Read every value below as a machine-learned estimate of what the stated method would give, not as a calculation or measurement. Some random noise has been added.

For the energy of segregation (dopant at the optimal interface site minus dopant in the semiconductor) for the Be_Si substitutional defect at the plane of contact between Nb3Ge and SiGe(110) (remark: an idealized interface), the ML-r2SCAN value is about -1.5 eV.
For the binding energy (cost of moving the two defects far apart, all species neutral) of a complex of a vacancy on the O sublattice and H on the O sublattice at nearest-neighbour separation in Y2O3 (Ia-3), ML-HSE06 yields about 2.38 eV.
Turning to the Pd/SiGe(001) heterointerface hosting interstitial Na (remark: an idealized interface), the ML-r2SCAN interfacial segregation energy amounts to -2.2 eV.
For reference, the ML-HSE06 neutral complex binding energy for one Sb atom in place of a host Si atom immediately neighbouring a single Re atom replacing Si in silicon is 1.4 eV.
